Crystal; Functional; Unrelaxed work of separation [J/m²]
monolayer PdS2 on ZrN(100); ML-r2SCAN+rVV10; 2.77